Calculated results with some random noise added

sapphire (Al2O3), Zr_Al-Y_Al
functional: approximate DFT-HSE06
binding energy Eb for (Y_Al–Zr_Al) (q = +1) formed from Y_Al (q = 0) + Zr_Al (q = +1) (positive if bound): 0.4 eV

cubic SiC (F-43m, cubic), diffusion of interstitial tin, 3C, q=+4
functional: approximate DFT-HSE06
Em (3D): 5.18 eV

C-type Y2O3, Vac_O-Ge_Y
functional: approximate DFT-HSE06
transition level ε(-3/-2) measured from the VBM: 4.44 eV

monoclinic ZrO2 (P21/c), Si on Zr's site next to Y on Zr's site
functional: approximate DFT-HSE06
binding energy Eb for (Si_Zr–Y_Zr) (q = -1) formed from Si_Zr (q = 0) + Y_Zr (q = -1) (positive if bound): 0.49 eV

monoclinic HfZrO4 (Pc, monoclinic), Y_Zr-Al_Hf, compositionally ordered alloy
functional: approximate DFT-HSE06
remark: the host may rearrange around Al_Hf–Y_Zr(0)
binding energy Eb for neutral pair from neutral constituents (positive if bound): 1.55 eV

zinc-blende GaAs (F-43m), As on Ga's site next to a vacancy of Ga
functional: approximate DFT-HSE06
remark: As_Ga–v_Ga can rearrange into a lower defect
transition level ε(-2/-1) measured from the VBM: 1.27 eV

cubic BAs (F-43m, cubic), diffusion of interstitial sulfur, zinc-blende, q=0
functional: approximate DFT-r2SCAN
Em (3D): 0.73 eV

anatase TiO2 (I41/amd), Nb on Ti's site next to a vacancy of Ti
functional: approximate DFT-HSE06
remark: the host may rearrange around Nb_Ti–v_Ti(+2); the host may rearrange around v_Ti(0)
binding energy Eb for (Nb_Ti–Vac_Ti) (q = +2) formed from Nb_Ti (q = +1) + Vac_Ti (q = 0) + h⁺ (positive if bound): 0.68 eV

alpha-quartz SiO2 (P3221), C on O's site next to C on O's site
functional: approximate DFT-HSE06
remark: the host may rearrange around C_O–C_O(+2)
transition level ε(0/+2) measured from the VBM: 2.37 eV

cubic CaF2 (Fm-3m, cubic), Vac_F defect
functional: approximate DFT-HSE06
transition level ε(0/+1) measured from the VBM: 7.52 eV

h-BN (P63/mmc), Al on B's site next to C on N's site
functional: approximate DFT-HSE06
binding energy Eb for neutral pair from neutral constituents (positive if bound): -0.55 eV

2H-MoS2 (P63/mmc), F on S's site next to Nb on Mo's site
functional: approximate DFT-HSE06
binding energy Eb for (F_S–Nb_Mo) (q = -1) formed from F_S (q = 0) + Nb_Mo (q = -1) (positive if bound): 0.22 eV